Please note that all values here are machine-learned estimates of the indicated method's results, not actual calculations or measurements. Some random noise has been added.

The ML-estimated r²SCAN functional places the segregation energy per atom (most stable interface position minus a position inside the semiconductor) for the Sb_Si substitutional defect at the interface between NiAl (CsCl type) and Si(110) (remark: an idealized interface) at about -0.7 eV.
If you need the interfacial work of separation for TiN(001) in contact with Si-terminated V3Si(111) across an interface containing titanium at 12.4 atoms per nm² (remark: this method has passed no lab check, and failed one on pairs that react), ML-estimated r2SCAN+rVV10 gives 3.4 J m-2.
The entry for substitutional nitrogen sitting between the PtGa2 film and the Ge(111) surface (remark: an idealized interface) records the ML-estimated r²SCAN interface segregation energy (referenced to the dopant inside the semiconductor, negative if the best interface site attracts it) as -0.5 eV.
System: one boron atom in place of a host Si atom at the interface of Si(100) with an overlayer of a-Sc0.8Y0.2O1.5 (remark: an idealized interface; a learned potential made the glass); functional: ML-estimated r²SCAN; segregation energy (best interface site versus semiconductor bulk, negative values favour pile-up): -0.8 eV.
The table lists the ML-estimated HSE06 overall binding energy for the vacancy-dopant cluster GaTeV in diamond-cubic germanium (#227) (remark: all defects neutral) as 3.4 eV.
Method: ML-estimated r²SCAN; property: work of separation (relaxed separated slabs minus the joined interface, per unit area, with the impurity on its preferred side); structure: Pb(001) in contact with Sn-terminated Zr2SnC(0001) across an interface containing 8.7 atoms/nm² of fluorine (remark: not checked against measurements); value: 0.3 J m-2.
Based on ML-estimated HSE06, the binding energy (positive if they attract) (between neutral defects) for a Co interstitial defect next to a Ti interstitial defect in rhombohedral AlLaO3 (R-3c) is estimated at 0.6 eV.
[ML-estimated r²SCAN] The interface segregation energy (referenced to the dopant inside the semiconductor, negative if the best interface site attracts it) for substitutional antimony on the Si site at the Si(100) face beneath a layer of CuAl (remark: an idealized interface) is about -1.07 eV.
Density functional theory with ML-estimated HSE06 puts the binding energy (positive if they attract) (between neutral defects) for the zirconium–manganese complex (Zr_Si–Mn_i) in zinc-blende SiGe (alloy with ordered site occupancy) at 0.8 eV.
Property: E_bind (neutral defects, energy released on pairing); system: a pair made of a chlorine-for-oxygen substitution and an antimony-for-oxygen substitution in θ-alumina (C2/m); ML-estimated HSE06 value: about 1.80 eV.
ML-estimated HSE06 predicts the total cluster binding energy for a monovacancy with two Be and one P substituted in its first shell in Si (remark: all defects neutral) to be about 4.58 eV.
The ML-estimated r²SCAN bulk-to-interface transfer energy (dopant energy at the best interface site minus that in the semiconductor) for platinum at an interstitial site at an interface site in the PdSn3 (relaxed from COD 1536193)/Si(100) stack (remark: an idealized interface) is -3.2 eV.
